| Crystal | Space group | Theory | Static dielectric constant |
|---|---|---|---|
| K2SiF6 | P63mc | ML-DFT-r2SCAN | 5.39 |